According to ML-r2SCAN+rVV10, Hg2PCl2 (space group C2/m) has a hole mass of 1.01 m_e.